Estimated by a model fitted to DFT

* 2H-MoS2 in P63/mmc, Na on Mo's site next to Se on S's site: ML-predicted HSE06 complex binding energy with E_F at mid-gap 0.17 eV
* rhombohedral perovskite LaAlO3, Ge_La-Mg_La complex: surrogate HSE06 binding energy (positive if they attract) (Ge_La(+1) + Mg_La(0) → Ge_La–Mg_La(+1)) 0.4 eV
* ZB InP, Mg on In's site next to Sr on In's site: surrogate HSE06 binding energy with the Fermi level at mid-gap -0.25 eV
* crystalline InGaZnO4, with Ga and Zn ordered in rows, Ta substituting for Ga in the first coordination shell of Sr at a site normally held by In: ML-estimated HSE06 binding energy of the neutral pair 3.21 eV
* tetragonal SrTiO3, interstitial O atom in the first coordination shell of Fe occupying one Ti site: ML-predicted HSE06 binding energy of the pair in charge state +2 0.2 eV
* wurtzite GaN, nearest-neighbour pair of interstitial N and the Cu interstitial: surrogate HSE06 binding energy (positive if they attract) (Cu_i(+1) + N_i(-1) → Cu_i–N_i(0)) 1.64 eV
* zinc-blende CdTe, As_Te-C_Te pair: ML-estimated HSE06 binding energy (positive if they attract) (As_Te(-1) + C_Te(-2) → As_Te–C_Te(-3)) -0.38 eV
* alpha-quartz SiO2 in P3221, nearest-neighbour configuration of an empty O lattice site and the Si-on-O substitution: ML-estimated HSE06 (remark: shallow levels aren't counted) E(+2/+1) − E_VBM 2.47 eV
* θ-Al2O3 in C2/m, complex of a Hf atom occupying an Al site and a Ni atom at an interstitial site: surrogate HSE06 binding energy (attraction positive) for Hf_Al(-1) + Ni_i(0) → Hf_Al–Ni_i(-1) 0.95 eV
* hexagonal La2O3, nearest-neighbor pair of Re in place of one La atom and N at an O site: ML-HSE06 (remark: shallow levels aren't counted) +4/+3 charge-state transition energy above the VBM 1.56 eV
* wurtzite AlN, 1NN complex of Zr occupying one Al site with Ta substituting for Al: estimated HSE06 (remark: shallow levels aren't counted) +3/+2 transition level relative to the CBM (downward) 2.83 eV
* monoclinic ZrO2, first-neighbour pair formed by interstitial O and one Ni atom in an interstitial position: ML-predicted HSE06 (remark: shallow levels aren't counted) 0/-1 transition level relative to the CBM (downward) 2.45 eV